Estimated by a model fitted to DFT

{"compound": "bixbyite In2O3", "space_group": "Ia-3", "system": "C on O's site next to interstitial Cu", "method": "ML-estimated HSE06", "remark": "shallow levels aren't counted", "transition level above valence band (+3/+1) [eV]": 2.08}
{"compound": "HfZrO4", "space_group": "Pc", "system": "C on O's site next to Sr on Hf's site, an ordered alloy", "method": "surrogate HSE06", "remark": "shallow levels aren't counted", "transition level above valence band (0/-1) [eV]": 3.44}
{"compound": "α-quartz SiO2", "space_group": "P3_221, trigonal", "system": "I–N defect pair (I_O–N_O)", "method": "surrogate HSE06", "remark": "shallow levels aren't counted", "transition level above valence band (+3/+2) [eV]": 0.24}
{"compound": "beta-Ga2O3", "system": "Cu–Li defect pair (Cu_i–Li_i)", "method": "ML-predicted HSE06", "remark": "shallow levels aren't counted", "transition level above valence band (+3/+2) [eV]": 1.48}